Machine-learned estimates follow: all values approximate what the named method would give, and none is a calculation or measurement. Some random noise has been added.

The value we adopt for the ML-predicted HSE06 binding energy E_b for neutral pair from neutral constituents (positive = bound) of the gold–titanium complex (Au(i)–Ti(i)) in zinc-blende gallium(III) antimonide (#216) is 0.66 eV.
The ML-predicted HSE06 functional places the pair binding energy (energy released on pairing) for neutral defects for a Ca–S defect pair (CaSi–SC) in zinc-blende SiC at about 3.53 eV.
We consider the Be–H complex (Be(Zn)–Hᵢ) in cubic ZnTe, for which the ML-predicted HSE06 binding energy for neutral defects (energy cost of separating the pair) is 0.6 eV.
For the binding energy (positive if they attract) (between neutral defects) of a defect pair of antimony substituting for fluorine and hydrogen substituting for fluorine in CaF2 (Fm-3m, no. 225), ML-predicted HSE06 yields about 1.4 eV.
For a Cd–O defect pair (Cd_Ga–O_As) in CuAu-type In0.5Ga0.5As (ordered alloy), ML-predicted HSE06 gives the pairing energy (positive = bound) for neutral pair from neutral constituents as 1.7 eV.
Modelling the Pd$_\text{i}$–Sb$_\text{Ge}$ pair in tetragonal germanium dioxide with ML-predicted HSE06, one finds that the E$_{b}$ (positive if bound) for neutral defects is -0.1 eV.
For reference, the ML-predicted HSE06 E_bind (neutral defects, energy cost of separating the pair) for a defect pair of a Co substitutional on Hf and a vanadium substitutional on Hf in o-HfO₂ (Pca2₁) is about 5.0 eV.
Entry for interstitial Al next to interstitial Mn in hexagonal La2O3 (P-3m1): ML-predicted HSE06 E_bind (neutral pair from neutral constituents, energy released on pairing) = 0.48 eV.
